None of the values below was calculated or measured; each is a machine-learned estimate of what the named method would yield. Some random noise has been added.

For the Zn_Si substitutional defect in the first coordination shell of a substitutional Sr atom in silicon, ML-HSE06 gives the pairing energy (isolated neutral defects minus neutral pair, positive if bound) as 2.1 eV.
If ML-HSE06 is used for the W-on-Si substitution as a nearest neighbour of Au occupying one Si site in HfSiO4 (I41/amd), the resulting binding energy (energy released when two neutral defects form a neutral pair) is about 2.3 eV.
Using ML-r2SCAN, we find that the interface segregation energy for an interface between Nb3Ge and Si(111) containing W at an interstitial site (remark: an idealized interface) is -3.00 eV.
ML-r2SCAN | an extra Fe atom between lattice sites where W meets Si(111) (remark: an idealized interface) | segregation energy (energy change on moving the dopant from inside the semiconductor to its most stable interface site) | -2.8 eV
The ML-HSE06 pairwise binding energy for the first-neighbour pair formed by the P_N substitutional defect and the Te_N substitutional defect in wurtzite GaN (remark: all defects neutral) is 0.5 eV.
Going by ML-r2SCAN, the interfacial segregation energy (energy at the preferred interface site, taking the semiconductor interior as zero) for Al at a site normally held by Si at the junction of Er2Pt and Si(001) (remark: an idealized interface) should be -0.9 eV.
With the ML-r2SCAN functional, the segregation energy (final minus initial energy as the dopant leaves the semiconductor interior for the best interface site) for interstitial Fe at the plane of contact between Lu and Si(111) (remark: an idealized interface) works out to -2.7 eV.
For Ta at an interstitial site at the interface between Mg (hcp) and Si(110) (remark: an idealized interface), ML-r2SCAN gives the dopant segregation energy (best interface site relative to the semiconductor interior, negative if the interface is preferred) as about -1.6 eV.
Entry for F at an interstitial site with one vanadium atom in an interstitial position as its nearest neighbour in anatase TiO2: ML-HSE06 binding energy (drop in energy from two distant neutral defects to one neutral pair) = about 3.8 eV.
Our ML-r2SCAN estimate of the work of adhesion (energy per area to part the interface into relaxed surfaces, leaving the impurity where the energy is lower) for Sn(100) deposited over Cr at 6.4 atoms per nm² on SnO2(101) (rutile structure) (remark: not checked against measurements) is 0.63 J/m².
Modelling the dopant-decorated vacancy BSb3V in silicon with ML-HSE06, one finds that the overall cluster binding energy (all species neutral, positive when more stable than the fully separated parts) is 5.21 eV.
Based on ML-HSE06, the neutral binding energy (referenced to the two isolated neutral defects, positive if pairing is favoured) for an empty O lattice site next to B on the Ga sublattice in InGaZnO4 (P2/m) is estimated at 0.66 eV.
In this work, the relaxed interfacial work of separation for the Nb(110)-on-LiF(110) (rock salt structure) interface carrying 9.0 atoms of Ti per square nanometre (remark: not checked against measurements) at the ML-r2SCAN level is 1.4 J/m².
For the ScB2/SiGe(001) heterointerface hosting a single Sc interstitial (remark: an idealized interface), the segregation energy (energy change on moving the dopant from inside the semiconductor to its most stable interface site) expected from ML-r2SCAN is about -1.71 eV.
